Predictions of a model fitted to DFT for real and hypothetical materials (not simulated directly).

ML-r2SCAN+rVV10 run on film of tetragonal Sn (101) on tetragonal AlInP2 (112) [zincblende (110)], coincidence cell 3 finished: shortest distance across = 2.62 Å
ML-r2SCAN+rVV10 run on film of face-centered cubic Pt (100) on orthorhombic antiperovskite Ba3GeO (010) finished: shortest distance across = 2.23 Å
ML-r2SCAN+rVV10 run on film of hexagonal TaS2 (0001) on tetragonal CdZnTe2 (100) [zincblende (110)], coincidence cell 3 finished: shortest distance across = 3.20 Å
ML-r2SCAN+rVV10 run on film of rutile-type IrO2 (101) on cubic NiAl (110) finished: shortest distance across = 1.76 Å
ML-r2SCAN+rVV10 run on film of cubic RuAl (100) on B2 PrHg (100) finished: shortest distance across = 2.68 Å
ML-r2SCAN+rVV10 run on Fm-3m NiSi2(111) on Fm-3m KI(100) finished: shortest distance across = 3.16 Å
ML-r2SCAN+rVV10 run on film of L12 TmIn3 (100) on cubic HfN (100) finished: shortest distance across = 2.53 Å
ML-r2SCAN+rVV10 run on film of monoclinic PbTi3O7 (001) on sulvanite-type Cu3VSe4 (110), coincidence cell 2 finished: shortest distance across = 1.86 Å